Q: What does ML-r2SCAN+rVV10 give for tin aluminum oxynitride glass (Al/(Sn+Al) = 0.46, N/(N+O) = 0.22) (remark: a learned potential made the glass)?
A: The ρ is 5.33 g cm⁻³.

Task: estimate the ML-r2SCAN+rVV10 result for amorphous Hf oxynitride with 64% N (remark: a learned potential made the glass).
Answer: ρ 10.24 g cm⁻³